non-crystalline S20Sb16Se64 by ML-DFT (r2SCAN) (remark: a learned potential made the glass) → static dielectric constant 13
non-crystalline Ga3S51Te46 by ML-DFT (r2SCAN) (remark: a learned potential made the glass) → static dielectric constant 21
non-crystalline As10Sb8Se82 by ML-DFT (r2SCAN) (remark: a learned potential made the glass) → static dielectric constant 12
non-crystalline K0.56Si0.35Ga0.09O1.115 by ML-DFT (r2SCAN) (remark: a learned potential made the glass) → static dielectric constant 7.1
non-crystalline Si0.41La0.39Pb0.2O1.605 by ML-DFT (r2SCAN) (remark: a learned potential made the glass) → static dielectric constant 16
amorphous Ni66La26Ca8 oxynitride with 7% N by ML-DFT (r2SCAN) (remark: a learned potential made the glass) → static dielectric constant 17
non-crystalline Si0.47C0.42H0.11 (mass density 2.428 g cm⁻³) by ML-DFT (r2SCAN) (remark: a learned potential made the glass) → static dielectric constant 11
non-crystalline Si0.61Y0.39OxNy (N/(N+O) = 0.33) by ML-DFT (r2SCAN) (remark: a learned potential made the glass) → static dielectric constant 11
non-crystalline Hf0.38Sr0.35K0.15Si0.12O1.425 by ML-DFT (r2SCAN) (remark: a learned potential made the glass) → static dielectric constant 13
amorphous Si87Ta13 oxynitride with 32% N by ML-DFT (r2SCAN) (remark: a learned potential made the glass) → static dielectric constant 6.6
non-crystalline Ca0.62Sn0.33In0.05O1.355 by ML-DFT (r2SCAN) (remark: a learned potential made the glass) → static dielectric constant 14
non-crystalline Si0.65Al0.35OxNy (N/(N+O) = 0.6) by ML-DFT (r2SCAN) (remark: a learned potential made the glass) → static dielectric constant 8